# Surrogate-model predictions (not simulated directly)

We ran ML-DFT-r2SCAN on a neutral nitrogen monovacancy in Lu₃Hf₄Zr₉CoN₁₄ [Amm2] and found that its vacancy-induced change in total magnetic moment is 0.007 Bohr magnetons.
We ran ML-DFT-r2SCAN on a neutral sulfur monovacancy in La₃YS₄ [Pmmm] and found that its vacancy-induced change in total magnetic moment is -0.002 Bohr magnetons.
When a neutral lithium monovacancy in Li₂MnZrO₄ [I-4m2] is calculated with ML-r²SCAN+U, the vacancy-induced change in total magnetic moment is 0.665 Bohr magnetons.
When a neutral copper monovacancy in Cu₉SiPd₆S₂₀ [P4/nmm] is calculated with ML-DFT-r2SCAN, the vacancy-induced change in total magnetic moment is -0.002 Bohr magnetons.
We ran ML-DFT-r2SCAN on a neutral O vacancy in Si2ON2 [P-4] and found that its vacancy-induced change in total magnetic moment is 0.003 Bohr magnetons.
When a neutral oxygen monovacancy in K₈GeNb₇O₂₄ [R3m] is calculated with ML-DFT-r2SCAN, the vacancy-induced change in total magnetic moment is -0.073 Bohr magnetons.
When a neutral O vacancy in Sr5Ta4O15 [P-3c1] is calculated with ML-DFT-HSE06, the vacancy-induced change in total magnetic moment is 0.003 Bohr magnetons.
When a neutral oxygen monovacancy in BaSrBeO₃ [P2₁/c] is calculated with ML-DFT-r2SCAN, the vacancy-induced change in total magnetic moment is 0.000 Bohr magnetons.
We ran ML-DFT-r2SCAN on a neutral oxygen monovacancy in Ca₂SiO₄ [Pbam] and found that its vacancy-induced change in total magnetic moment is 0.000 Bohr magnetons.
When a neutral silicon monovacancy in CaMgInSiAs [P3m1] is calculated with ML-DFT-r2SCAN, the vacancy-induced change in total magnetic moment is -0.001 Bohr magnetons.
We ran ML-r²SCAN+rVV10 on a neutral gallium monovacancy in Th₆GaS₅ [C2/m] and found that its vacancy-induced change in total magnetic moment is 0.001 Bohr magnetons.
We ran ML-r²SCAN+rVV10 on a neutral copper monovacancy in AgCuCdSiTeSe₃ [P1] and found that its vacancy-induced change in total magnetic moment is 0.001 Bohr magnetons.
When a neutral nitrogen monovacancy in K₂AcReN₄ [I-4] is calculated with ML-DFT-r2SCAN, the vacancy-induced change in total magnetic moment is 1.050 Bohr magnetons.
We ran ML-DFT-r2SCAN on a neutral zinc monovacancy in AuZn₃ [P6₃/mmc] and found that its vacancy-induced change in total magnetic moment is -0.001 Bohr magnetons.
We ran ML-r²SCAN+rVV10 on a neutral oxygen monovacancy in KBaPtNbO₆ [F-43m] and found that its vacancy-induced change in total magnetic moment is 0.002 Bohr magnetons.
We ran ML-DFT-r2SCAN on a neutral Th vacancy in Th2Ir2Ta [P4/mbm] and found that its vacancy-induced change in total magnetic moment is 0.001 Bohr magnetons.